Machine-learning estimates, not calculations

At the surrogate r2SCAN+rVV10 level, a Pnma PtGe (011)/P6/mmm YSi2 (11-20) stack shows a work of separation of 1.68 J/m².
At the surrogate r2SCAN+rVV10 level, Mo (110)/MgAl2O4 (001) (spinel type) (remark: this method failed a lab check: a work of adhesion's change between two substrates) shows a work of separation of 1.2 J/m².
According to surrogate r2SCAN+rVV10, a Pm-3m ZrRu (110)/Fm-3m LiBr (110) stack (remark: this method failed a lab check: work of separation) has a work of separation of 0.88 J/m².
At the surrogate r2SCAN+rVV10 level, a Fd-3m Ge (111)/Fm-3m Rb2O (100) stack shows a work of separation of 0.58 J/m².
At the surrogate r2SCAN+rVV10 level, P-6m2 LiPd(10-10) on Pm-3m RuAl(100) shows a work of separation of 3.48 J/m².
At the surrogate r2SCAN+rVV10 level, a P63/mcm Zr5Si3 (10-10)/Pm-3m MgAg (100) stack shows a work of separation of 2.81 J/m².
At the surrogate r2SCAN+rVV10 level, P63/mmc Be(0001) on P63/mmc Ru2B3(10-10) shows a work of separation of 4.25 J/m².
At the surrogate r2SCAN+rVV10 level, a Fm-3m Ir (100)/Fd-3m TiW (100) [bcc (100)] stack shows a work of separation of 6.54 J/m².